Neural-network predictions for materials that may not exist (not first-principles results).

crystal, theory, remark, hole barrier from the first layer into the second [eV]
ZnS0.6875Te0.3125/InP on GaAs(001), ML-HSE06 with spin–orbit coupling, this method failed a lab check, -0.19
AlAs₁₋ₓSbₓ (x = 0.1875)/AlAs heterojunction (substrate: GaSb(001)), ML-HSE06 with spin–orbit coupling, this method failed a lab check, 0.14
In₀.₁₈₇₅Al₀.₆₂₅Ga₀.₁₈₇₅As₀.₃₇₅P₀.₆₂₅/InₓGa₁₋ₓP (x = 0.9375) heterojunction (substrate: GaAs(001)), ML-HSE06 with spin–orbit coupling, this method failed a lab check, -0.25
InₓGa₁₋ₓAs (x = 0.9375)/AlₓGa₁₋ₓSb (x = 0.5625) heterojunction (substrate: InAs(001)), ML-HSE06 with spin–orbit coupling, this method failed a lab check, -0.38
InₓGa₁₋ₓP (x = 0.75)/ZnTe heterojunction (substrate: GaSb(110)), ML-HSE06 with spin–orbit coupling, this method failed a lab check, -0.08
InₓGa₁₋ₓAs (x = 0.875)/Al₀.₆₂₅Ga₀.₃₇₅As₀.₅₆₂₅Sb₀.₄₃₇₅ heterojunction (substrate: InP(001)), ML-HSE06 with spin–orbit coupling, this method failed a lab check, 0.02
In₀.₈₁₂₅Ga₀.₁₈₇₅As₀.₃₇₅P₀.₆₂₅/GaP₁₋ₓSbₓ (x = 0.25) heterojunction (substrate: InP(001)), ML-HSE06 with spin–orbit coupling, this method failed a lab check, -0.46
Si₁₋ₓGeₓ (x = 0.65625)/Si₁₋ₓGeₓ (x = 0.8125) heterojunction (substrate: Si(110)), ML-HSE06 with spin–orbit coupling, this method failed a lab check, -0.16
InₓAl₁₋ₓAs (x = 0.0625)/ZnSe heterojunction (substrate: GaAs₀.₃₇₅P₀.₆₂₅(001)), ML-HSE06 with spin–orbit coupling, this method failed a lab check, 0.55
In₀.₁₂₅Al₀.₄₃₇₅Ga₀.₄₃₇₅As/GaAs₁₋ₓSbₓ (x = 0.875) heterojunction (substrate: InP(001)), ML-HSE06 with spin–orbit coupling, this method failed a lab check, -0.86
In₀.₁₂₅Ga₀.₈₇₅As₀.₅₆₂₅P₀.₄₃₇₅/In₀.₆₈₇₅Al₀.₀₆₂₅Ga₀.₂₅As₀.₃₇₅P₀.₆₂₅ heterojunction (substrate: In₀.₉₃₇₅Ga₀.₀₆₂₅P(001)), ML-HSE06 with spin–orbit coupling, this method failed a lab check, 0.28
In₀.₂₅Ga₀.₇₅As₀.₁₂₅P₀.₈₇₅/InₓAl₁₋ₓP (x = 0.375) heterojunction (substrate: InP(001)), ML-HSE06 with spin–orbit coupling, this method failed a lab check, 0.43